Estimates for ideal, clean interfaces

Pm-3m MgPd (110) on P4_2/mnm iridium oxide (100); ML-predicted r2SCAN+rVV10; interfacial work of separation 3.36 J/m²
Pm-3m ZrRh3(100) on Fd-3m Ge(110); ML-predicted r2SCAN+rVV10 (remark: this method failed a lab check: work of separation); interfacial work of separation 4.14 J/m²
P6_3/mmc vanadium aluminum carbide (0001) on Pm-3m Sr3SnO (100); ML-predicted r2SCAN+rVV10; interfacial work of separation 2.17 J/m²
Fm-3m indium monotelluride (100) on I4_1/amd thorium tetrachloride (101); ML-predicted r2SCAN+rVV10 (remark: this method failed a lab check: work of separation); interfacial work of separation 0.21 J/m²
C2/m calcium orthovanadate (100) on P4_2/mnm tin dioxide (101); ML-predicted r2SCAN+rVV10; interfacial work of separation 1.01 J/m²
P4_2/mnm ruthenium dioxide (110) on Ccce AuSn4 (010); ML-predicted r2SCAN+rVV10; interfacial work of separation 1.88 J/m²
Fm-3m terbium monotelluride (100) on Im-3m niobium (100); ML-predicted r2SCAN+rVV10; interfacial work of separation 1.88 J/m²
C2/m Ni3Sn4 (100) on P6_3/mmc terbium (0001); ML-predicted r2SCAN+rVV10; interfacial work of separation 3.41 J/m²
Fd-3m silver molybdate (111) on Fm-3m calcium fluoride (111); ML-predicted r2SCAN+rVV10; interfacial work of separation 0.51 J/m²
Fm-3m xenon (100) on R-3m RbSmS2 (0001); ML-predicted r2SCAN+rVV10; interfacial work of separation 0.12 J/m²
I4/mmm titanium trialuminide (112) on Pmmm potassium aurate (010); ML-predicted r2SCAN+rVV10 (remark: this method failed a lab check: work of separation); interfacial work of separation 0.28 J/m²
P6_3/mmc ZrNi3 (10-10) on I4/mmm indium (110); ML-predicted r2SCAN+rVV10; interfacial work of separation 2.95 J/m²
Zr-terminated zirconium tin carbide (0001) with an aluminum (001) overlayer; ML-predicted r2SCAN+rVV10 (remark: this method has passed no lab check, and failed one on pairs that react); interfacial work of separation 3.76 J/m²
P2_13 cobalt monosilicide (110) on Fm-3m germanium telluride (100); ML-predicted r2SCAN+rVV10 (remark: this method failed a lab check: work of separation); interfacial work of separation 1.14 J/m²
P6_3mc lead iodide (0001) [4H polytype] on R-3m KHoS2 (0001); ML-predicted r2SCAN+rVV10; interfacial work of separation 0.18 J/m²
R-3m SnSb2Te4 (0001) on P4_2/n silver orthosilicate (101); ML-predicted r2SCAN+rVV10; interfacial work of separation 0.77 J/m²
calcium molybdate (112) with a titanium (0001) overlayer; ML-predicted r2SCAN+rVV10 (remark: this method failed a lab check: a work of adhesion's change between two substrates); interfacial work of separation 3.21 J/m²
Fm-3m rhodium (110) on Im-3m tungsten (100); ML-predicted r2SCAN+rVV10; interfacial work of separation 5.94 J/m²
hafnium monosilicide (210) with a Pt3Sn (111) overlayer; ML-predicted r2SCAN+rVV10 (remark: this method has passed no lab check, and failed one on pairs that react); interfacial work of separation 3.47 J/m²
Fm-3m terbium arsenide (100) on R-3m Ge4As2Te7 (0001); ML-predicted r2SCAN+rVV10 (remark: this method failed a lab check: work of separation); interfacial work of separation 0.44 J/m²
Fd-3m YNi2 (111) on R-3 manganese titanate (0001); ML-predicted r2SCAN+rVV10 (remark: this method failed a lab check: work of separation); interfacial work of separation 3 J/m²
P63/mmc Tl(10-10) on Fm-3m Ni(111); ML-predicted r2SCAN+rVV10; interfacial work of separation 2.25 J/m²
Fm-3m Co2MnSn (100) on Fd-3m MgCu2 (111); ML-predicted r2SCAN+rVV10; interfacial work of separation 3.53 J/m²
Fm-3m Co2FeAl (100) on I-42m silver zinc tin sulfide (110); ML-predicted r2SCAN+rVV10 (remark: this method failed a lab check: work of separation); interfacial work of separation 2.6 J/m²
R-3c ferric oxide (01-12) on C2/c niobium pentoxide (100); ML-predicted r2SCAN+rVV10; interfacial work of separation 2.42 J/m²
Pm-3m VRh3 (100) on Fm-3m barium oxide (100); ML-predicted r2SCAN+rVV10 (remark: this method failed a lab check: work of separation); interfacial work of separation 2.12 J/m²
P63/mmc Hf(10-11) on I-42d ZnGeAs2(100); ML-predicted r2SCAN+rVV10 (remark: this method failed a lab check: work of separation); interfacial work of separation 3.03 J/m²
Pm-3m ThRh3 (111) on Pm-3m HfIr3 (111); ML-predicted r2SCAN+rVV10; interfacial work of separation 4.94 J/m²
iridium monosilicide (011) with a lead (111) overlayer; ML-predicted r2SCAN+rVV10 (remark: this method has passed no lab check, and failed one on pairs that react); interfacial work of separation 1.53 J/m²
Pm-3m ScRh3 (111) on Fm-3m vanadium nitride (100); ML-predicted r2SCAN+rVV10; interfacial work of separation 2.66 J/m²
P-3m1 dititanium oxide (01-11) on P3_121 tellurium (10-10); ML-predicted r2SCAN+rVV10 (remark: this method failed a lab check: work of separation); interfacial work of separation 2.23 J/m²
Pa-3 PdSb2(100) on F-43m LuNiSb(100); ML-predicted r2SCAN+rVV10 (remark: this method failed a lab check: work of separation); interfacial work of separation 1.78 J/m²